formula	symmetry	functional	predicted bandgap [eV]
BaCu4Bi2	No. 65	ML-HSE06	0.00